formula, space group, functional, remark, result
Nd2ZnHfO6, "P21, monoclinic", ML-r2SCAN, -, high-frequency dielectric constant 4.45
Li2C2O4·8H2O, "P-1, triclinic", ML-r2SCAN, -, total (electronic + ionic) dielectric constant 4.66
KBePO4, P21, ML-r2SCAN, -, total (electronic + ionic) dielectric constant 6.13
"a-C-Cu-B (19 at.% Cu and 17 at.% B, balance C, density 2.335 g/cm³)", -, ML-r2SCAN+rVV10, a learned potential made the glass, elastic modulus 234 GPa
AgVO2, C2/m, ML-r2SCAN+U, -, ΔE_f -1.74 eV atom⁻¹
AgGa5Al2, "P4/mmm, tetragonal", ML-r2SCAN, -, estimated electronic band gap 0.00 eV
amorphous SiO2/HfO2 with an oxide layer of 75% Cs and 25% Hg, -, ML-r2SCAN, a learned potential made the glass; this method failed a lab check; the HfO2 is largely crystalline, shift in threshold voltage -1.995 V
YHfMg4S2Cl10, "P-1, triclinic", ML-HSE06, -, estimated electronic band gap 1.44 eV